Rough figures, taken from calculations and perturbed at random

ordered Hf₀.₅Zr₀.₅O₂ (space group Pc, monoclinic), zirconium vacancy, an ordered alloy by approximate HSE06 hybrid DFT (remark: v_Zr can rearrange into a lower defect) → (−4/−2) level relative to the valence band maximum 1.93 eV